Output of a DFT surrogate (not first-principles results).

When the Si3 Ti2(116) surface [I-4m2] is calculated with ML-r2SCAN+rVV10, the E_vac − EF is 4.41 eV.

We ran ML-DFT-r2SCAN on Ga2 Mg1 O9 Sb2 [Cc] and found that its shear elastic modulus is 92 GPa.

When Ce1 F1 O1 [P4/nmm] is calculated with ML-r2SCAN+U, the me* is 8.6 m₀.

When non-crystalline Te0.75Sc0.25O1.875 is calculated with ML-DFT-r2SCAN (remark: a learned potential made the glass), the DC dielectric constant is 18.5.